- molybdenum diselenide monolayer/bismuth(01-12) interface: ML-r2SCAN+rVV10 with HSE06 band edges (remark: this method failed a lab check) electron barrier 0.55 eV
- platinum diselenide monolayer/hafnium(10-10) interface: ML-r2SCAN+rVV10 with HSE06 band edges (remark: this method failed a lab check) electron barrier 1.69 eV